Q: What does ML-r2SCAN+rVV10 give for MgGeN₂(010) (Pna2₁) covered by In(101) (I4/mmm) (remark: this method failed a lab check)?
A: The work of separation is 1.22 J/m².

Task: estimate the ML-r2SCAN+rVV10 result for Al₁₈.₆Ti₁₃.₂Mg₄.₇Sr₂.₃O₆₁.₂ glass (remark: a learned potential made the glass).
Answer: density 3.51 g/cm³

Q: What does an ML model of the study of adsorption in HSE06 (starting from r2SCAN's structures) give for VB₂AsO₈(100) surface (#141)?
A: The adsorption energy of NH3 by HSE06 is -1.25 eV.

Task: estimate the ML-r2SCAN result for the Ru₃Sb/ZrO₂ interface (remark: a learned potential made the glass).
Answer: unrelaxed work of separation 0.55 J/m²